{"compound": "GaNiZr₄", "space_group": "I422, #97", "method": "ML-r2SCAN", "estimated band gap [eV]": 0.00}
{"compound": "Ag₂La₃", "space_group": "I4/mmm, #139", "method": "ML-r2SCAN", "energy of formation [eV/atom]": -0.19}
{"compound": "glassy Sb₂₂Ge₆Se₇₂", "method": "ML-r2SCAN+rVV10", "remark": "a learned potential made the glass", "density [g/cm³]": 4.82}
{"compound": "Na3TeI", "space_group": "I41/a", "method": "ML-r2SCAN", "energy of formation [eV/atom]": -1.23}
{"compound": "GaP/AlₓGa₁₋ₓAs (x = 0.9375) heterojunction, coherently strained to (001)-oriented GaAs", "method": "ML-HSE06 with spin–orbit coupling", "remark": "this method failed a lab check", "electron barrier from the first layer into the second [eV]": 0.10}
{"compound": "Mo₂O₂Te₃Se₄Cl₈", "space_group": "Cc, #9", "method": "ML-r2SCAN+U+rVV10", "hole mass [m_e]": 5.0}
{"compound": "glassy 67SiO₂-24GeO₂-9HfO₂ (mol%)", "method": "ML-r2SCAN+rVV10", "remark": "a learned potential made the glass", "formation energy [eV/atom]": -2.72}
{"compound": "orthorhombic LaRhO₃(100) covered by tetragonal Hf₃Si₂(110), coincidence cell 2", "method": "ML-r2SCAN+rVV10 with HSE06 band edges", "remark": "this method failed a lab check", "electron barrier [eV]": 0.67}
{"compound": "PtBa₂Se", "space_group": "P1, #1", "method": "ML-r2SCAN", "bulk modulus [GPa]": 38.6}
{"compound": "Y₁₂La₆Ca", "space_group": "R3̄, #148", "method": "ML-r2SCAN", "estimated band gap [eV]": 0.00}
{"compound": "Li2CrFeP4O13", "space_group": "P212121", "method": "ML-HSE06", "electronic permittivity": 2.66}
{"compound": "InₓAl₁₋ₓAs (x = 0.3125)/In₀.₃₁₂₅Al₀.₁₈₇₅Ga₀.₅As heterojunction, coherently strained to (001)-oriented GaAs", "method": "ML-HSE06 with spin–orbit coupling", "remark": "this method failed a lab check", "hole barrier from the first layer into the second [eV]": -0.26}
{"compound": "TiScSi₄Ge₄", "space_group": "I4/mmm, #139", "method": "ML-r2SCAN", "plasma frequency [eV]": 4.27}
{"compound": "CrFePt2", "space_group": "I-4m2", "system": "Cr migration by the vacancy mechanism, path: the easiest", "method": "ML-r2SCAN on a learned potential's paths", "migration barrier [eV]": 1.47}
{"compound": "Hf₃AlN₅", "space_group": "Cm, #8", "method": "ML-r2SCAN", "energy of formation [eV/atom]": -1.75}
{"compound": "Na₄Si₂Te₃Se₃", "space_group": "P1̄, #2", "method": "ML-r2SCAN and r2SCAN+rVV10", "electronic permittivity": 5.11}
{"compound": "Ca₃As₂O₈ (1 1 1̄)", "space_group": "C2/c, #15", "system": "from the bulk band edges", "method": "ML-r2SCAN", "ionization energy [eV]": 6.63}
{"compound": "glassy Si₀.₈₃Al₀.₁₇O₁.₃₄₆N₀.₃₈", "method": "ML-r2SCAN", "remark": "a learned potential made the glass", "formation energy [eV/atom]": -2.45}
{"compound": "BaSnPPt₆", "space_group": "Immm, #71", "method": "ML-r2SCAN", "plasma frequency [eV]": 3.41}
{"compound": "NiHfGe₂ (2 1 1)", "space_group": "P4/nmm, #129", "method": "ML-r2SCAN", "surface energy [J/m2]": 1.53}
{"compound": "Ca4Y3Mg6Ag7Au3", "space_group": "I4/m", "method": "ML-r2SCAN", "estimated band gap [eV]": 0.00}
{"compound": "WSi₂(110)/monolayer ZrS₂ contact", "method": "ML-r2SCAN+rVV10 with HSE06 band edges", "remark": "this method failed a lab check", "electron barrier [eV]": 0.38}
{"compound": "titanium", "space_group": "Fm3̄m, #225", "system": "dilute Cu impurity", "method": "ML-r2SCAN", "heat of solution from its element [eV]": 0.23}
{"compound": "ZnₓCd₁₋ₓSe (x = 0.5)/In₀.₆₂₅Ga₀.₃₇₅As₀.₁₈₇₅P₀.₈₁₂₅ heterojunction, coherently strained to (110)-oriented GaAs", "method": "ML-HSE06 with spin–orbit coupling", "remark": "this method failed a lab check", "electron barrier from the first layer into the second [eV]": 0.24}